Surrogate-model predictions for real and hypothetical materials:

crystal & space group & method & m$_{dh}$* [m_e] \\
\hline
YSbSe$_2$O$_2$ & #9 & ML-r2SCAN & 1.68 \\
Cs$_2$MnNaSe$_4$ & #38 & ML-r2SCAN+rVV10 & 3.71 \\
Ag2ZnC2S6 & C2/c & ML-r2SCAN+rVV10 & 3.57 \\
NdEuV$_{10}$O$_{28}$ & #53 & ML-r2SCAN+U & 8.1 \\
Ca$_2$MgAsP & #36 & ML-r2SCAN+rVV10 & 0.98 \\
K2MgScF7 & P-31c & ML-r2SCAN & 24.9 \\
Ca$_3$Zn$_2$H$_{12}$ & #14 & ML-r2SCAN & 2.25 \\
AsH$_4$TcO$_4$ & #88 & ML-r2SCAN+rVV10 & 14.6 \\
CsErMgTe3 & Cmcm & ML-r2SCAN & 0.97 \\
SrMgAsI & #166 & ML-r2SCAN+rVV10 & 3.26 \\
AgCeZnF$_6$ & #163 & ML-r2SCAN+U & 29.7 \\
AgHg2InS4 & I-4 & ML-r2SCAN+rVV10 & 1.38 \\
Cs$_4$PtTe & #123 & ML-r2SCAN & 14.1 \\
Ca$_2$Sn$_3$O$_8$ & #166 & ML-r2SCAN+rVV10 & 10.6 \\
Li$_2$ZrCl$_6$ & #148 & ML-r2SCAN+rVV10 & 5.0 \\
PbScCuSe$_3$ & #63 & ML-r2SCAN & 1.30 \\
SbCl & #12 & ML-r2SCAN+rVV10 & 0.93 \\
Be$_3$TcH$_7$ & #194 & ML-r2SCAN & 7.7 \\
FrCs$_2$BS$_3$ & #59 & ML-r2SCAN+rVV10 & 3.45 \\
WO(P2O7) & Pnma & ML-r2SCAN & 9.4 \\
C$_5$H$_8$B$_{12}$O$_5$ & #2 & ML-r2SCAN+rVV10 & 6.2 \\
Al$_2$RuO$_5$ & #15 & ML-r2SCAN+U & 6.7 \\
Tl2YPuSe4 & P2/m & ML-r2SCAN+rVV10 & 1.46 \\
LaGa$_2$AlS$_6$ & #15 & ML-r2SCAN & 1.64 \\
LaMg$_3$N$_3$ & #194 & ML-r2SCAN & 3.01 \\
RhSbO4 & P2/c & ML-r2SCAN & 5.2 \\
Rb2Ca2NpO6 & C2/m & ML-r2SCAN & 31.6 \\
Li$_2$TlBiBr$_6$ & #148 & ML-r2SCAN+U+rVV10 & 0.89 \\
Ba$_2$SmAsCl$_6$ & #12 & ML-r2SCAN & 2.87 \\
NaCuTe & #129 & ML-r2SCAN & 1.94 \\
Ba$_3$Ca$_3$MgCu$_3$O$_{10}$ & #12 & ML-r2SCAN & 4.0 \\
La$_3$NdHf$_4$O$_{14}$ & #8 & ML-r2SCAN & 4.5 \\